At the ML-DFT-r2SCAN level, TiPdZn2 (P4/mmm) shows a Debye temperature of 351 K. According to ML-DFT-r2SCAN, GaRuSbS6 (Pm) has a Debye temperature of 326 K. According to ML-r2SCAN+rVV10, AgGaTeSe (R3m) has a Debye temperature of 160 K. At the ML-DFT-r2SCAN level, InFe2PbS5 (Amm2) shows a Debye temperature of 231 K. At the ML-DFT-r2SCAN level, Tb5Zn3 (R-3c) shows a Debye temperature of 200 K. According to ML-DFT-r2SCAN, Ca7Fe23Si8C7 (Pmm2) has a Debye temperature of 510 K. At the ML-DFT-r2SCAN level, LiIn3Ni5O13 (F-43m) shows a Debye temperature of 500 K. According to ML-DFT-r2SCAN, YGaSiW5 (P-4m2) has a Debye temperature of 355 K. According to ML-DFT-r2SCAN, Mg6Sc6Si5Ni5 (Immm) has a Debye temperature of 483 K. At the ML-r2SCAN+rVV10 level, LiLu3Mg2Se7 (Pbcm) shows a Debye temperature of 270 K. According to ML-DFT-r2SCAN, Sr2In3Co2Cu9 (Fm-3m) has a Debye temperature of 276 K. At the ML-DFT-r2SCAN level, Al15Ge4 (I-43d) shows a Debye temperature of 294 K. At the ML-r2SCAN+rVV10 level, Sn3As (P4/mmm) shows a Debye temperature of 240 K. According to ML-DFT-r2SCAN, K2CdSnSe3S (Cm) has a Debye temperature of 184 K. According to ML-DFT-r2SCAN, HfNb(AsO4)3 (R3c) has a Debye temperature of 377 K. According to ML-r2SCAN+rVV10, Bi4Te5S (C2/m) has a Debye temperature of 157 K.